CdZn4O5 (Pmn21, #31), (110) surface, from the bulk band edges by ML-HSE06 -> ionization energy 6.68 eV
NaHfF5 (P1, #1), (001) surface, from the bulk band edges by ML-HSE06 -> ionization energy 10.97 eV
LuGaO3 (P63cm), (11-20) surface, from the bulk band edges by ML-r²SCAN -> ionization energy 6.40 eV
Ag2HgGeSe4 (I-42m, #121), (101) surface, from the bulk band edges by ML-r2SCAN+rVV10 -> ionization energy 5.39 eV
Li3Ba2NbN4 (C2/c), (100) surface, from the bulk band edges by ML-r²SCAN -> ionization energy 2.56 eV
NdPS4 (I41/acd, #142), (101) surface, from the bulk band edges by ML-r²SCAN (remark: 4f levels left out) -> ionization energy 6.17 eV
YZnPO (R-3m, #166), (10-11) surface, from the bulk band edges by ML-r²SCAN -> ionization energy 3.77 eV
MgAg2TiS4 (P21, #4), (110) surface, from the bulk band edges by ML-r²SCAN -> ionization energy 6.17 eV
MgCo4O5 (C2/m, #12), (010) surface, from the bulk band edges by ML-r2SCAN+U -> ionization energy 4.69 eV
RaSrTi2O6 (P4/mmm), (101) surface, from the bulk band edges by ML-HSE06 -> ionization energy 6.25 eV
CaU2O6 (Immm, #71), (112) surface, from the bulk band edges by ML-r2SCAN+U -> ionization energy 5.06 eV
NaPr2MnTi2O9 (P1, #1), (10-3) surface, from the bulk band edges by ML-HSE06 (remark: 4f levels left out) -> ionization energy 6.21 eV